ML-DFT (r2SCAN) predicts that BaCa2W2Al2 (R-3m) has an imaginary dielectric function ε2 (interband only) at 0.75 eV of 30.1.

ML-DFT (r2SCAN) gives ThGa2B2 (F-43m) a volume of 15.6 Å^3/atom.

ML-DFT (r2SCAN) gives MgFe3H3Cl (Pmmn) a hydrostatic bulk modulus of 52 GPa.

ML-DFT (r2SCAN) predicts that Ga2Pd3Tl (P4mm) has a real part of the dielectric function at 633 nm of -8.5.

ML-DFT (r2SCAN) predicts that Ru2Mn (I4/mmm) has a magnitude of the spin polarisation P at the Fermi energy of 0.0 %.

ML-DFT (r2SCAN) gives Y10ErFe2Pt (C2/m) a spectral reflectance R(λ) at 450 nm of 50.6 %.

ML-DFT (r2SCAN) gives LuMnSiO5 (C2/c) a volumetric mass density of 6.26 g/cm³.

ML-DFT (r2SCAN) predicts that Pd8InGa5 (I-4) has a volume of 15.5 Å^3/atom.